Surrogate-model predictions

C2/m BiSe2(10-1) on P4/nmm LaOF(101) | ML-predicted r2SCAN+rVV10 | work of separation 0.52 J/m²
Sn (100)/NaNO3 (11-20) | ML-predicted r2SCAN+rVV10 (remark: this method failed a lab check: work of separation) | work of separation 0.3 J/m²
Pm-3m ZrRu(100) on P21/c La2SiO5(010) | ML-predicted r2SCAN+rVV10 (remark: this method failed a lab check: work of separation) | work of separation 1.41 J/m²
Hf5Te4 (110)/RbLuS2 (10-11) | ML-predicted r2SCAN+rVV10 (remark: this method failed a lab check: work of separation) | work of separation 0.96 J/m²
La (001) on top of FeSi-structured RhSi (001) | ML-predicted r2SCAN+rVV10 (remark: this method has passed no lab check, and failed one on pairs that react) | work of separation 2.93 J/m²
P63/mcm Nb5N6(10-10) on Pm-3m HoMg(100) | ML-predicted r2SCAN+rVV10 | work of separation 4.28 J/m²
Cu2ZnSiTe4 (001)/Rh2S3 (100) | ML-predicted r2SCAN+rVV10 | work of separation 0.98 J/m²
P6/mmm ScB2(0001) on P42/mnm TaO2(101) | ML-predicted r2SCAN+rVV10 | work of separation 3.07 J/m²
I4/mmm NbPd3(001) on Fddd TiSi2(111) | ML-predicted r2SCAN+rVV10 | work of separation 3.77 J/m²
Ta2Si (211)/CdTe (110) | ML-predicted r2SCAN+rVV10 (remark: this method failed a lab check: work of separation) | work of separation 1.43 J/m²
P-6m2 WN(0001) on Pm-3m Ca3BiN(110) | ML-predicted r2SCAN+rVV10 (remark: this method failed a lab check: work of separation) | work of separation 2.48 J/m²
Nb3Au (100)/Pt2Si (101) | ML-predicted r2SCAN+rVV10 | work of separation 3.87 J/m²
Pm-3m HoRh(110) on R-3m KBiS2(10-14) | ML-predicted r2SCAN+rVV10 (remark: this method failed a lab check: work of separation) | work of separation 1.76 J/m²
Pd4S (110)/Hf3Si2 (100) | ML-predicted r2SCAN+rVV10 | work of separation 5.46 J/m²
PtGe2 (101)/LiF (100) | ML-predicted r2SCAN+rVV10 (remark: this method failed a lab check: work of separation) | work of separation 0.38 J/m²
ZrB2 (0001)/Y2BiO2 (001) | ML-predicted r2SCAN+rVV10 | work of separation 3.8 J/m²